Machine-learning estimates, not calculations

{"formula": "polar orthorhombic HfO2", "case": "complex of substitutional F on the O site and interstitial Cu at nearest-neighbour separation", "xc": "ML-HSE06", "remark": "shallow levels aren't counted", "+3/+2 charge-state transition energy above the VBM [eV]": 2.07}
{"formula": "wurtzite BeO", "sg": "P63mc", "case": "Ta on Be's site next to a vacancy of O", "xc": "surrogate HSE06", "remark": "shallow levels aren't counted", "-2/-3 level relative to the VBM [eV]": 8.04}
{"formula": "hexagonal La2O3", "case": "missing oxygen atom beside indium replacing a lanthanum atom", "xc": "ML-HSE06", "remark": "shallow levels aren't counted", "transition level above valence band (0/-2) [eV]": 4.71}
{"formula": "germanium", "case": "single Cl atom replacing Ge immediately neighbouring H at an interstitial site", "xc": "surrogate HSE06", "remark": "shallow levels aren't counted", "thermodynamic charge transition level (+1/0) from the valence band [eV]": 0.45}
{"formula": "monoclinic Ga2O3", "case": "interstitial Li next to interstitial O", "xc": "estimated HSE06", "remark": "shallow levels aren't counted", "+2/+1 level, VBM-referenced [eV]": 0.97}
{"formula": "wurtzite GaN", "sg": "P63mc", "case": "nearest-neighbor pair of a sodium atom at an interstitial site and a manganese interstitial", "xc": "ML-HSE06", "remark": "shallow levels aren't counted", "location of ε(+1/0) above the valence band edge [eV]": 3.15}
{"formula": "CaF2", "sg": "Fm-3m", "case": "nearest-neighbour configuration of a single Ti atom replacing Ca and a single Hf atom replacing Ca", "xc": "ML-estimated HSE06", "remark": "shallow levels aren't counted", "position of the 0/-1 level above the VBM [eV]": 8.86}
{"formula": "zinc-blende InP", "case": "complex of F substituting for P and a vacant P site", "xc": "ML-HSE06", "remark": "shallow levels aren't counted", "+1/0 thermodynamic level (from VBM) [eV]": 1.11}
{"formula": "orthorhombic Si2N2O", "case": "Mg on Si's site next to Mo on Si's site", "xc": "ML-estimated HSE06", "remark": "shallow levels aren't counted", "thermodynamic -1/-2 level above the valence band [eV]": 3.87}
{"formula": "HfZrO4", "sg": "Pc", "case": "La_Zr-V_Hf pair, an ordered alloy", "xc": "surrogate HSE06", "remark": "shallow levels aren't counted", "-2/-3 level relative to the VBM [eV]": 1.96}
{"formula": "α-Al2O3", "sg": "R-3c", "case": "Ta replacing an Al atom next to substitutional Zr on the Al sublattice", "xc": "estimated HSE06", "remark": "shallow levels aren't counted", "transition level for +2/+1 relative to the VBM [eV]": 4.72}
{"formula": "rutile SnO2", "case": "substitutional Sr on the Sn sublattice paired with substitutional Zr on the Sn sublattice", "xc": "surrogate HSE06", "remark": "shallow levels aren't counted", "(+1/0) level measured from the valence band maximum [eV]": 0.44}